ML estimates for possibly hypothetical materials (not calculations).

ML-DFT (r2SCAN) predicts that the neutral Zn vacancy (VZn) in Mn3 Rh4 Sc1 Zn4 in Cmcm (Zn-rich) has an E_form of 1.6 eV. ML-DFT (r2SCAN) predicts that the neutral B vacancy (VB) in B2 Ba2 S6 Zn1 in C2/m (B-rich) has an E_form of 3.0 eV. ML-r²SCAN+rVV10 gives a neutral vacancy (VN) in N in C2/m (N-rich) an E_form of 1.9 eV. ML-r²SCAN+rVV10 gives a neutral Mg vacancy in RbMgAuTe2 in Cmme (Mg-rich) an E_form of 3.5 eV. ML-DFT (r2SCAN) gives the neutral Pd vacancy (VPd) in In3 Pd12 Sb1 in P4/mmm (Pd-rich) an E_form of 0.9 eV. ML-DFT (r2SCAN) gives the neutral Ga vacancy (VGa) in Ga1 Mg3 Sr1 in P2_1/m (Ga-rich) an E_form of 1.4 eV. ML-DFT (r2SCAN) predicts that the neutral Ca vacancy (VCa) in Al2 Ca1 O6 Sn1 in P2_1/c (Ca-rich) has an E_form of 10.6 eV. ML-DFT (r2SCAN) predicts that the neutral Ca vacancy (VCa) in Ca1 Pt1 Si1 in P2_1/c (Ca-rich) has an E_form of 3.0 eV. ML-r²SCAN+U gives the neutral O vacancy (VO) in Mn2 Ni6 O18 Pb1 Sn3 in P6_3/m (O-rich) an E_form of 2.8 eV. ML-DFT (r2SCAN) gives the neutral Ti vacancy (VTi) in Ca4 Hf8 N15 Sc2 Ti4 in Pmmn (Ti-rich) an E_form of 2.8 eV. ML-DFT (r2SCAN) gives the neutral Cr vacancy (VCr) in Cr3 N1 Pd1 in P-4m2 (Cr-rich) an E_form of 1.5 eV. ML-r²SCAN+U gives the neutral O vacancy (VO) in Lu2 Ni5 O10 Zr1 in Pnma (O-rich) an E_form of 4.9 eV.